Estimated by a model fitted to DFT

ML-HSE06 run on monoclinic HfO₂ (P2₁/c, monoclinic), pair made of Fe in an interstitial position and substitutional W on the Hf site (remark: shallow levels aren't counted) finished: (0/-) defect level above the top of the valence band = 4.66 eV